Values estimated by a neural network for materials that may not exist

[ML-DFT-r2SCAN] Th₅N₄F₈ in Imm2, #44, (110) surface: ionization energy = 4.5 eV
[ML-DFT-r2SCAN] Be₆Se₅S in C2/m, #12, (010) surface: ionization energy = 6.0 eV
[ML-DFT-r2SCAN] TbPSe₂O₂ in P2₁/c, #14, (100) surface (remark: 4f levels left out): ionization energy = 6.2 eV
[ML-DFT-r2SCAN] Fr₂HfO₂F₂ in I4/mmm, #139, (001) surface: ionization energy = 3.0 eV
[ML-DFT-r2SCAN] SnSi₂O₆ in Pbcn, #60, (010) surface: ionization energy = 8.0 eV
[ML-DFT (LDA)] CaThN₂ in R3̄m, #166, (011̄8) surface: ionization energy = 3.0 eV
[ML-r2SCAN+D4] Ge₂Sb₂Se₅ in P3̄m1, #164, (0001) surface: ionization energy = 5.2 eV
[ML-r2SCAN+rVV10] BaLu(HAsO₄)(AsO₄)·2H₂O in P2₁, #4, (102̄) surface: ionization energy = 6.6 eV
[ML-DFT-r2SCAN] MgBe₄Se₅ in P3m1, #156, (213̄0) surface: ionization energy = 5.9 eV
[ML-r2SCAN+rVV10] SnAsTeSeI in Pnma, #62, (100) surface: ionization energy = 5.2 eV
[ML-r2SCAN+rVV10] Cs₂CaPb in Cmcm, #63, (100) surface: ionization energy = 1.7 eV
[ML-DFT-r2SCAN] Pb8Hf4Ti3SiO24 in I4mm, (100) surface: ionization energy = 5.5 eV